Machine-learning estimates, not calculations

{"formula": "Sr-terminated orthorhombic perovskite-type SrSnO3(010) covered by Be(0001)", "xc": "ML-predicted r2SCAN+rVV10", "remark": "this method failed a lab check: a work of adhesion's change between two substrates", "W_sep [J m-2]": 0.99}
{"formula": "Dy(10-10) grown on YAg(110)", "xc": "ML-predicted r2SCAN+rVV10", "W_sep [J m-2]": 1.9}
{"formula": "AgLaOS(102) grown on cubic SrZrO3(110)", "xc": "ML-predicted r2SCAN+rVV10", "W_sep [J m-2]": 1.23}
{"formula": "Ti3Al(0001) grown on β-Co(100)", "xc": "ML-predicted r2SCAN+rVV10", "W_sep [J m-2]": 5.22}
{"formula": "Na(110) grown on K3Bi(10-10)", "xc": "ML-predicted r2SCAN+rVV10", "remark": "this method failed a lab check: work of separation", "W_sep [J m-2]": 0.25}
{"formula": "SrPd2(100) grown on Nb3Sn(110)", "xc": "ML-predicted r2SCAN+rVV10", "W_sep [J m-2]": 3.35}
{"formula": "Cu(110) grown on Na2Te(110)", "xc": "ML-predicted r2SCAN+rVV10", "remark": "this method failed a lab check: work of separation", "W_sep [J m-2]": 1.07}
{"formula": "ZnSe2(110) grown on BP(110)", "xc": "ML-predicted r2SCAN+rVV10", "W_sep [J m-2]": 1.28}
{"formula": "CoSn2(110) grown on BaAl2O4(0001)", "xc": "ML-predicted r2SCAN+rVV10", "remark": "this method failed a lab check: work of separation", "W_sep [J m-2]": 1.23}
{"formula": "LaCuOS(102) grown on cubic CdS(110)", "xc": "ML-predicted r2SCAN+rVV10", "W_sep [J m-2]": 0.82}
{"formula": "Pd(100) grown on KPrS2(0001)", "xc": "ML-predicted r2SCAN+rVV10", "remark": "this method failed a lab check: work of separation", "W_sep [J m-2]": 0.56}
{"formula": "Cmc21 Ge2ON2(110) on Pnma Ca2SiO4(010)", "xc": "ML-predicted r2SCAN+rVV10", "W_sep [J m-2]": 2.28}
{"formula": "TiSi2(010) (Cmcm) grown on ZrW2(110)", "xc": "ML-predicted r2SCAN+rVV10", "W_sep [J m-2]": 4.72}
{"formula": "Ir3Si(001) grown on La2Si2O7(011)", "xc": "ML-predicted r2SCAN+rVV10", "remark": "this method failed a lab check: work of separation", "W_sep [J m-2]": 1}
{"formula": "Ni2Ge(001) grown on TiAl3(001)", "xc": "ML-predicted r2SCAN+rVV10", "W_sep [J m-2]": 4.28}
{"formula": "Co2FeAl(111) grown on BAs(111)A", "xc": "ML-predicted r2SCAN+rVV10", "remark": "this method failed a lab check: work of separation", "W_sep [J m-2]": 3.9}
{"formula": "CuAl2(101) grown on CrB(111)", "xc": "ML-predicted r2SCAN+rVV10", "W_sep [J m-2]": 3.07}
{"formula": "Co2MnSn(110) grown on TaRu(101)", "xc": "ML-predicted r2SCAN+rVV10", "W_sep [J m-2]": 4.17}
{"formula": "In4Sn3O12(01-1) grown on SrMg2N2(0001)", "xc": "ML-predicted r2SCAN+rVV10", "W_sep [J m-2]": 2.19}
{"formula": "TiGa3(001) grown on Nd(0001)", "xc": "ML-predicted r2SCAN+rVV10", "W_sep [J m-2]": 2.67}
{"formula": "Pm-3m CuAu3(100) on P63/mmc WSe2(0001)", "xc": "ML-predicted r2SCAN+rVV10", "remark": "this method failed a lab check: work of separation", "W_sep [J m-2]": 0.92}
{"formula": "NbPd3(112) grown on SnSe(100) (Pnma)", "xc": "ML-predicted r2SCAN+rVV10", "remark": "this method failed a lab check: work of separation", "W_sep [J m-2]": 1.56}
{"formula": "Pm-3m YAg(111) on Cmcm ZrSi(001)", "xc": "ML-predicted r2SCAN+rVV10", "W_sep [J m-2]": 2.24}
{"formula": "YPt2(100) grown on MgAg(100)", "xc": "ML-predicted r2SCAN+rVV10", "W_sep [J m-2]": 2.68}
{"formula": "CaAg(010) grown on BaCu2S2(101)", "xc": "ML-predicted r2SCAN+rVV10", "remark": "this method failed a lab check: work of separation", "W_sep [J m-2]": 1.2}
{"formula": "Pd(111) on Ta2Si(112) (CuAl2 structure)", "xc": "ML-predicted r2SCAN+rVV10", "remark": "this method has passed no lab check, and failed one on pairs that react", "W_sep [J m-2]": 4.54}
{"formula": "W2C(010) grown on AuSn(10-10)", "xc": "ML-predicted r2SCAN+rVV10", "W_sep [J m-2]": 2.78}
{"formula": "P63/mmc WSe2(0001) on F-43m AlAs(110)", "xc": "ML-predicted r2SCAN+rVV10", "W_sep [J m-2]": 0.25}
{"formula": "hexagonal CdSe(10-10) grown on Cs2TeCl6(111)", "xc": "ML-predicted r2SCAN+rVV10", "W_sep [J m-2]": 0.21}
{"formula": "Ni3P(110) grown on Ti2C(100)", "xc": "ML-predicted r2SCAN+rVV10", "W_sep [J m-2]": 3.86}
{"formula": "Mo3B2(100) grown on FePt(101)", "xc": "ML-predicted r2SCAN+rVV10", "W_sep [J m-2]": 4.18}
{"formula": "ScNi2(111) grown on KNdS2(0001)", "xc": "ML-predicted r2SCAN+rVV10", "remark": "this method failed a lab check: work of separation", "W_sep [J m-2]": 0.52}